Output of a DFT surrogate for real and hypothetical materials (not simulated directly)

Nb3Pt(100) on a rhombohedral LaAlO3(01-12) substrate; ML-r²SCAN+rVV10 (remark: this method failed a lab check); interfacial work of separation 2.30 J m-2
P42/mnm TiO2(100) on Fm-3m NbN(100); ML-r²SCAN+rVV10 (remark: this method failed a lab check); interfacial work of separation 1.61 J m-2
NaI(100) on a Si(111) substrate; ML-r²SCAN+rVV10 (remark: this method failed a lab check); interfacial work of separation 0.64 J m-2
Cr2AlC(0001) on a KMgH3(110) substrate; ML-r²SCAN+rVV10 (remark: this method failed a lab check); interfacial work of separation 2.16 J m-2
R-3m PtCoO2(01-12) on R-3m LiRhO2(10-14); ML-r²SCAN+rVV10 (remark: this method failed a lab check); interfacial work of separation 2.36 J m-2
P-4m2 Ga2AsP(100) [zincblende (110)] on Pna21 ZnSiN2(100); ML-r²SCAN+rVV10 (remark: this method failed a lab check); interfacial work of separation 1.46 J m-2
Pt(111) on a Cu2O(110) substrate; ML-r²SCAN+rVV10 (remark: this method failed a lab check); interfacial work of separation 2.17 J m-2
ZrTe2(0001) on a PbTe(100) substrate; ML-r²SCAN+rVV10 (remark: this method failed a lab check); interfacial work of separation 0.34 J m-2
Yb(110) on a CoAl(110) substrate; ML-r²SCAN+rVV10 (remark: this method failed a lab check); interfacial work of separation 2.59 J m-2
P63mc InN(10-10) on P-3m1 PbMg2P2(0001); ML-r²SCAN+rVV10 (remark: this method failed a lab check); interfacial work of separation 1.56 J m-2
Ca2SiO4(100) on an YOF(0001) substrate; ML-r²SCAN+rVV10 (remark: this method failed a lab check); interfacial work of separation 0.66 J m-2
tetragonal ZrO2(100) on a Ba2NF(10-14) substrate; ML-r²SCAN+rVV10 (remark: this method failed a lab check); interfacial work of separation 1.77 J m-2
Fm-3m Ca(111) on Immm Ti3B4(001); ML-r²SCAN+rVV10 (remark: this method failed a lab check); interfacial work of separation 1.59 J m-2
Amm2 La4O4Se3(100) on F-43m GaN(100); ML-r²SCAN+rVV10 (remark: this method failed a lab check); interfacial work of separation 2.14 J m-2
hexagonal CdS(11-20) on a FeSe2(101) substrate; ML-r²SCAN+rVV10 (remark: this method failed a lab check); interfacial work of separation 0.52 J m-2
TmAu(110) on a Mo5Si3(110) substrate; ML-r²SCAN+rVV10 (remark: this method failed a lab check); interfacial work of separation 3.11 J m-2